Au(111) on a LaInO3(001) substrate
functional: ML-r²SCAN+rVV10 with HSE06 band edges
electron barrier: 2.2 eV

Au(111) on Sr2TiO4(001) (K2NiF4 structure)
functional: ML-r²SCAN+rVV10 with HSE06 band edges
electron barrier: 2.1 eV